A machine-learned model estimated all of the following values to approximate the stated functional; they are not calculations or measurements. Some random noise has been added.

With the surrogate r2SCAN functional, the film-substrate work of separation (including relaxation, with the impurity remaining on the surface where it is more stable) for the Sn(100)/matlockite-type LaOBr(001) junction incorporating H at a dose of 7.8e14 cm^-2 (remark: not checked against measurements) works out to 0.1 J/m².
What does surrogate r2SCAN+rVV10 give for the relaxed interfacial work of separation of the Na(110)/N-ended TaN(11-21) (ε-TaN structure) boundary decorated with S at 1.62 monolayer coverage (remark: this method has passed no lab check, and failed one on pairs that react)? about 1.0 J/m2.
For a system consisting of Sn(100) on wurtzite-type GaN(10-10) with 7.8e14 atoms/cm² of N where the two meet (remark: not checked against measurements), the surrogate r2SCAN relaxed interfacial work of separation is 1.7 J/m2.
At the surrogate r2SCAN+rVV10 level, the separation energy per unit area (after relaxation, impurity kept on the side that minimizes the energy) for Pt(001) in contact with tetragonal zirconia-type HfO2(101) across an interface containing 0.20 ML of H (remark: this method failed a lab check: a work of adhesion's change between two substrates) is 1.7 J/m².
The short answer is that the surrogate r2SCAN relaxed adhesion energy (work per area to split the interface, minimized over which surface keeps the impurity) for Sb(0001) on ζ-Fe2N-type W2C(111) with B at an areal density of 6.8 nm^-2 trapped beneath the film (remark: not checked against measurements) is 0.4 J/m².
We consider the V(110)/fluorite-type PbF2(111) boundary decorated with 7.8e14 atoms/cm² of F (remark: not checked against measurements), for which the surrogate r2SCAN relaxed work of separation is 1.0 J/m2.
